Machine-learning estimates for materials that may not exist (not first-principles results)

Compound & Space group & Functional & Modulus of rigidity (G) [GPa] \\
\hline
Ru2IrB2 & P4/mbm & ML-DFT-r2SCAN & 141 \\
rhombohedral LaNaTe2 & R-3m & ML-r²SCAN+rVV10 & 18 \\
rhombohedral AgPt2Si4 & R-3m & ML-DFT-r2SCAN & 29 \\
monoclinic Cu2Li2NaO4 & C2/m & ML-DFT-r2SCAN & 38 \\
tetragonal CoMnAs & P4/nmm & ML-DFT-r2SCAN & 61 \\
orthorhombic NiSc3Ge2 & Pnma & ML-DFT-r2SCAN & 57 \\
CaThO3 & Pnma & ML-DFT-r2SCAN & 60 \\
Mg5SnSb4 & I4/m & ML-r²SCAN+rVV10 & 24 \\